The ML-estimated total thermal conductivity of the strontium aluminum manganese oxide Sr2Al1.31Mn0.69O5 is usually quoted as 2.20 W m⁻¹ K⁻¹. Chapter 3 focuses on the praseodymium magnesium zirconium oxide Pr2MgZrO6, with an ML-estimated thermal conductivity of 7.5 W/(m K).